# Learned estimates of DFT results (not calculations)

[ML-DFT-r2SCAN] LaScNb2ZnN6 (No. 8): ΔE to next CB = 0.66 eV
[ML-DFT-r2SCAN] Sr2CdP2 (No. 14): ΔE to next CB = 0.17 eV